crystal & functional & electron barrier [eV] \\
\hline
diamond-structured C(001) with a Pt(111) overlayer & ML-r²SCAN+rVV10 with HSE06 band edges & 4.47 \\
NaTaO$_3$(010) with an Ir(001) overlayer & ML-r²SCAN+rVV10 with HSE06 band edges & 0.88 \\
LiCl(001) with an Ir(001) overlayer & ML-r²SCAN+rVV10 with HSE06 band edges & 4.24 \\
Ta(110) on PbF2(111) (fluorite structure) & ML-r²SCAN+rVV10 with HSE06 band edges & 2.26 \\